Estimates, from a fitted model

For each compound: ML-estimated bulk modulus [GPa]; ML-estimated enthalpy of formation [eV/atom]; ML-estimated thermal conductivity [W/(m K)]; ML-estimated temperature of fusion [K]
HfSbSe | 92 -1.0 6.7 1700
Ni2Mo3C0.5N0.5 (P4_132) | 342 -0.16 6.8 1800
Al2N3 | 214 -1.1 30.1 1800
Sr2NiH6 (Fm-3m) | 47.1 -0.47 20.2 1100
Y2AuSb | 83 -1.0 12.2 1900
C0.99B0.01 | 425 -0.02 1305 2300
Ho1.95In0.05O3 | 151 -3.9 6.9 2600
MnCrO2 | 142 -2.0 6.5 2000
Nb10.79Ni2.21 | 186 -0.08 16.7 1800
La8Yb2Zr6S27 | 80 -2.2 1.01 1900
Ba0.8La0.2FeO2.833 | 138 -2.5 2.84 1700
SmMn4Ag2 | 78 -0.10 6.1 1300
LaFe1.72Ni0.08As2 | 87 -0.8 2.17 1600
NdMnAsO0.88F0.12 | 75 -2.1 4.08 1800
Pd0.05Ni0.95H | 182 -0.05 43.4 1100
GdCo0.99Ca0.01O2.968 | 182 -2.6 5.1 2000
Ba0.59La0.41FeO3 | 146 -2.5 5.3 1700
K0.92Rb0.08HF2 | 23.9 -2.4 1.74 560
Al0.7Fe0.3O2H | 131 -2.2 5.2 1200
SrCoO2 | 97 -2.2 3.43 1800
Ba2LuNbS6 | 69 -2.0 0.98 1800
InFe2O4 | 161 -1.7 7.2 1800
La0.7Ce0.3Co2P2 | 124 -1.0 4.11 1700
Si0.84Ge0.16 (Fd-3m) | 92 -0.06 46.7 1500